At the ML-r2SCAN with hybrid band edges level, a-Y$_{0.6}$Tm$_{0.4}$O$_{1.5}$ on a Si substrate (remark: a learned potential made the glass; this method failed a lab check; 4f levels left out) shows an electron barrier of 1.62 eV.
At the ML-DFT (r2SCAN) level, a (111)-oriented surface of tetragonal V$_3$Si$_2$ (space group P4/mbm) shows an adsorption energy of OH by r2SCAN of -1.72 eV.
At the ML-DFT (r2SCAN) level, monoclinic Dy$_{14}$MgHfSe$_6$Te$_{18}$ (space group C2) (remark: 4f levels left out) shows an estimated band gap of 1.12 eV.
According to ML-DFT (r2SCAN), Pd2ZnSiS4 (space group I-4) (remark: without LO-TO splitting) has a highest zone-center phonon frequency of 495 cm⁻¹.
At the ML-DFT (r2SCAN) level, a Li2 Mg2 S6 U1(20$\bar{1}$) slab (space group C2/m, no. 12) (from the bulk band edges) shows an ionization potential of 6.16 eV.
According to ML-r2SCANh, monoclinic LiLa$_2$SbO$_6$ (space group P2$_1$/c) has an electronic permittivity of 3.92.
At the ML-r2SCAN+rVV10 with HSE06 band edges level, Ti$_6$O(0001) (P$\bar{3}$1c) on HfS$_2$(0001) (P$\bar{3}$m1) (remark: this method failed a lab check) shows an electron barrier of 0.18 eV.
At the ML-DFT (r2SCAN) level, tetragonal Ge$_3$Cu$_4$Si$_4$ (space group P$\bar{4}$2m) shows a formation energy of 0.09 eV per atom.
According to ML-hybrid DFT (HSE06), rhombohedral Y$_2$SiS (space group R$\bar{3}$m) has an estimated band gap of 0.00 eV.
According to ML-DFT (r2SCAN), V at infinite dilution in hexagonal elemental silver (space group P6$_3$/mmc) has a heat of solution from its element of 1.08 eV.
At the ML-r2SCAN+rVV10 level, a dilute Y solute in Bi (space group R-3m) shows a heat of solution from its element of -0.85 eV.
At the ML-hybrid DFT (HSE06) level, In on Zn's site in Mg3ZnO4 (space group P4/mmm) (remark: further charges may be stable) shows a transition level above valence band (+1/0) of 4.41 eV.